These calculated values have been blurred a little, so none is exact.

The approximate HSE06 ΔE vs. main interface site (Ge site, atomic layer 1 of Ge) for GaAs on Ge(110) with Sb incorporated on Ge sites at the interface (1.46×10¹⁴ per cm²) is about 0.04 eV.
Entry for a substitutional Be impurity (Ge or Si site) at the Si0.5Ge0.5-on-Si(111) interface (1.95×10¹⁴ per cm²) (remark: the alloy is an ordered stand-in): approximate r²SCAN substitutional impurity energy on the germanium site in the second atomic plane of Si0.5Ge0.5, referenced to the principal interface site = about 0.06 eV.
For P in place of Ge or Si at the interface of Si0.5Ge0.5 on Si(111) (1.95×10¹⁴ per cm²) (remark: the alloy is an ordered stand-in), the approximate r²SCAN E_rel (substitutional, Si atomic layer 2, main interface site = 0) is about 0.0 eV.
Modelling AlAs on (001) GaAs with O substitution for As at the interface (1.56×10¹⁴ per cm²) (remark: a nearly equal site gives another shift) with approximate HSE06, one finds that the energy for As-site substitution in the GaAs interior with respect to the main interfacial site is 1.09 eV.
Turning to Ge on (001)-oriented Si0.25Ge0.75 with Tl occupying Ge or Si lattice sites at the interface (1.59×10¹⁴ per cm²) (remark: the alloy is an ordered stand-in), the approximate HSE06 E_rel (substitutional, Ge atomic layer 2, main interface site = 0) amounts to 0.07 eV.
With the approximate r²SCAN functional, the energy for Ga-site substitution in the In0.25Ga0.75N interior with respect to the main interfacial site for manganese sitting on gallium or indium sites where the In0.25Ga0.75N layer meets the underlying GaN(0001) (2.85×10¹⁴ per cm²) (remark: a nearly equal site gives another shift) works out to -0.1 eV.
Modelling zinc sitting on aluminum or indium sites where the In0.5Al0.5As layer meets the underlying InP(001) (1.43×10¹⁴ per cm²) with approximate HSE06, one finds that the substitutional impurity energy on the aluminum site in the second atomic plane of In0.5Al0.5As, referenced to the principal interface site is about 0.0 eV.
